Predictions of a model fitted to DFT

Calculations on Se₃SiTl₃ [C2/m] with ML-r²SCAN+rVV10 yield a formation energy of -0.50 eV per atom. Calculations on Br₅O₈ [P2₁/c] with ML-r²SCAN+rVV10 yield a formation energy of 0.10 eV per atom. Calculations on Au₂Pd₅ [C2/c] with ML-r²SCAN yield a formation energy of -0.04 eV per atom. Calculations on Au₅Cu₃ [P4/mmm] with ML-r²SCAN yield a formation energy of -0.02 eV per atom. With ML-r²SCAN+rVV10, we obtain for CaSb₂Th [P4/mmm] a formation energy of -1.14 eV per atom. With ML-r²SCAN, we obtain for BaFeZnP2 [P4/nmm] a formation energy of -0.74 eV per atom. Calculations on As₈Be₂CdHgSi₄ [I-4m2] with ML-r²SCAN+rVV10 yield a formation energy of -0.14 eV per atom. With ML-r²SCAN, we obtain for GaO₄Sb [P-1] a formation energy of -1.76 eV per atom. With ML-r²SCAN, we obtain for Ba₂Ga₄LaMg₆ScSr [P-1] a formation energy of -0.31 eV per atom. Calculations on Pd₃PtSe₈ [P6₃22] with ML-rev-vdW-DF2 yield a formation energy of -0.26 eV per atom. With ML-r²SCAN+U, we obtain for GaO₄Re [I4₁md] a formation energy of -1.83 eV per atom. With ML-r²SCAN, we obtain for Y6Hf3Zn23In4 [Pmc21] a formation energy of -0.36 eV per atom. With ML-r²SCAN+D4, we obtain for Bi₃Cd₈Mg₄Sb₄Zr [R3m] a formation energy of -0.18 eV per atom. Calculations on Br₃KMg [Cmcm] with ML-HSEsol yield a formation energy of -1.76 eV per atom. With ML-r²SCAN, we obtain for AgO₆UV [P-31c] a formation energy of -2.39 eV per atom. With ML-r²SCAN, we obtain for Hf₁₅PdS₃₂ [R3m] a formation energy of -1.67 eV per atom.